A fitted model's guesses for real and hypothetical materials (not calculations):

Ca₃Ti₂O₇(110) covered by WO₃(001) by ML-r²SCAN+rVV10 with HSE06 band edges => VBO (WO₃ − Ca₃Ti₂O₇) -1.08 eV
orthorhombic perovskite BaTiO₃(010) covered by MgB₄(001) by ML-r²SCAN+rVV10 with HSE06 band edges => VBO (MgB₄ − BaTiO₃) 3.45 eV